Learned estimates of DFT results for real and hypothetical materials

Calculations on hexagonal LiTaZr2ON4 [No. 188] with ML-DFT (r2SCAN) yield a shear modulus of 70 GPa.

Calculations on a (111)-oriented surface of cubic SiNi6Be [No. 225] with an ML model of the study of adsorption in HSE06+D4 (starting from r²SCAN's structures) yield an adsorption energy of F by HSE06+D4 of -0.8 eV.

With ML-r²SCAN+U, we obtain for a (201)-oriented surface of orthorhombic Ni2FeO2(BO3) [No. 55] (from the bulk band edges) an ionization potential of 5.9 eV.

Calculations on Ru2WSi [I4/mmm] with ML-DFT (r2SCAN) yield an estimated band gap of 0.0 eV.

With ML-r²SCAN+rVV10, we obtain for amorphous Nb–Te–Al–O (17.71 at.% Nb, 11.91 at.% Te, 0.92 at.% Al and 69.47 at.% O) (remark: a learned potential made the glass) a density of 4.8 g/cm³.

Calculations on tetragonal CoPtP [No. 129] with ML-DFT (r2SCAN) yield a resistivity at 300 K of 24 μΩ cm.

With ML-DFT-PBEsol, we obtain for hexagonal Y9SiN3 [No. 194] a bulk modulus of 72 GPa.

With ML-DFT (r2SCAN), we obtain for orthorhombic Rb2AgAsF8 [No. 71] (remark: without LO-TO splitting) a highest zone-center phonon of 660 cm-1.